Surrogate-model predictions

| Crystal | Theory | Remark | Interfacial work of separation [J/m^2] |
|---|---|---|---|
| P4/mmm NbRu(101) on R-3m Bi4Te3(10-14) | estimated r2SCAN+rVV10 | this method failed a lab check: work of separation | 2.48 |
| film of cubic Mo(100) on orthorhombic Hf3AlN(001) | estimated r2SCAN+rVV10 | - | 4.74 |
| film of tetragonal Ta2B(211) on cubic Co(110) | estimated r2SCAN+rVV10 | - | 4.5 |
| film of trigonal TiSe2(0001) on cubic SmRh(110) | estimated r2SCAN+rVV10 | - | 1.62 |